Compound & Symmetry & Functional & Predicted band gap [eV] \\
\hline
RbAcMo$_2$O$_8$ & P-4m2 & ML-G₀W₀@HSE06 with spin-orbit coupling & 6.83 \\
Cu$_2$HfO$_4$ & P2$_1$/c & ML-HSE06 hybrid DFT & 3.26 \\